Estimates for ideal, clean interfaces

Within ML-r²SCAN+rVV10, RbLuS2(10-14)/rhombohedral BaTiO3(11-20) is found to have a work of separation of 0.98 J/m².
Pnnm NiSb2(101) on F-43m CdTe(100) was studied in ML-r²SCAN+rVV10 (remark: this method failed a lab check: work of separation), where its work of separation equals 0.56 J/m².
Within ML-r²SCAN+rVV10, Ta2AlC(0001)/hexagonal GaN(0001)B (remark: this method failed a lab check: work of separation) is found to have a work of separation of 4.27 J/m².
YP(100)/AlP(100) was studied in ML-r²SCAN+rVV10 (remark: this method failed a lab check: work of separation), where its work of separation equals 1.39 J/m².
Within ML-r²SCAN+rVV10, P63/mmc Co(0001) on C2/c GdNbO4(110) (remark: this method failed a lab check: work of separation) is found to have a work of separation of 1.03 J/m².
SnSe(010) [Cmcm]/Cu2ZnGeSe4(001) was studied in ML-r²SCAN+rVV10, where its work of separation equals 0.49 J/m².
Within ML-r²SCAN+rVV10, Pd3Te2(010)/SrBi2Ta2O9(100) (remark: this method failed a lab check: work of separation) is found to have a work of separation of 0.91 J/m².
Within ML-r²SCAN+rVV10, P63/mmc MnBi(10-10) on Pm-3m Ti3InN(100) is found to have a work of separation of 1.89 J/m².